Output of a DFT surrogate for real and hypothetical materials (not simulated directly).

When orthorhombic Fe₂₈Ga₅Si₂₃Zr₁₂ in Pmmn, No. 59 is calculated with ML-DFT-r2SCAN, the predicted band gap Eg is 0.00 eV.